Machine-learning estimates, not calculations

* GaN (P63mc), -1 state of B in interstitial configuration, wurtzite: ML-estimated r2SCAN diffusion barrier 1.76 eV
* In2O3, As_In bound to a nearest-neighbour In vacancy in the -3 charge state, bixbyite: ML-r2SCAN rate-limiting migration barrier 2.34 eV
* zinc-blende AlAs, interstitial Co with charge +1: ML-r2SCAN rate-limiting migration barrier 0.61 eV
* ZnTe (F-43m), Be_Zn with a neighbouring V_Zn [-2], zinc-blende: ML-r2SCAN migration barrier 1.48 eV
* CaF2 (Fm-3m), Be migration by the interstitial mechanism, fluorite-type, charge +2: ML-predicted r2SCAN long-range migration barrier 0.9 eV
* diamond, Ni on interstitial sites carrying total charge +2: estimated r2SCAN migration barrier 0.93 eV
* ZrO2 (P21/c), Si on the O site paired with a O vacancy with charge +2, monoclinic: ML-HSE06 migration energy 2.47 eV
* La2O3, interstitial Zr atom carrying total charge +2, hexagonal: ML-predicted r2SCAN kinetic barrier to long-range diffusion 1.59 eV
* Al2O3 (C2/m), Mn migration by the interstitial mechanism, θ-phase, charge +3: ML-estimated r2SCAN activation energy for migration 0.97 eV
* NiSi2, Zn on the Si site paired with a Si vacancy, fluorite-type: ML-r2SCAN migration barrier 1.73 eV
* cubic BN, 0 state of Cu_i: ML-predicted r2SCAN migration barrier 0.6 eV
* MgO (Fm-3m), Y migration by the vacancy mechanism, rock-salt, on Mg's site, paired with a vacancy of Mg, charge -1: surrogate r2SCAN migration barrier 2.8 eV
* SiC (F-43m), La migration by the vacancy mechanism, 3C, on C's site, paired with a vacancy of C, charge +3: surrogate r2SCAN migration enthalpy 6.09 eV
* TiO2 (I41/amd), migration of interstitial W, anatase, charge +2: estimated HSE06 hopping barrier for long-range diffusion 1.83 eV
* MoS2 (P63/mmc), W interstitial with charge +3, bulk 2H: estimated HSE06 energy barrier for diffusion (excluding formation) 1.6 eV
* wurtzite ZnO, interstitially diffusing Cr with charge +2: ML-HSE06 long-range migration barrier 0.91 eV
* InGaAs2 (P-4m2), +1 state of Pd atom at an interstitial site, ordered zinc-blende: ML-estimated r2SCAN migration energy 0.24 eV
* SnO, interstitial In atom carrying total charge +3, tetragonal: ML-r2SCAN energy barrier for diffusion (excluding formation) 0.83 eV
* NiSi (Pnma), H_i, orthorhombic: surrogate r2SCAN migration energy 0.53 eV
* BeO, S(O) diffusing via V(O) [0], wurtzite: ML-r2SCAN rate-limiting migration barrier 5.09 eV
* HfZrO4 (Pc), interstitial Bi atoms with charge +1, ordered ferroelectric: surrogate r2SCAN energy barrier for diffusion (excluding formation) 1.37 eV
* InP, mobile interstitial N [-3], zinc-blende: ML-r2SCAN energy barrier for diffusion (excluding formation) 1.6 eV
* Ga2O3 (C2/m), He migration by the interstitial mechanism, β-phase, charge 0: ML-r2SCAN long-range migration barrier 0.56 eV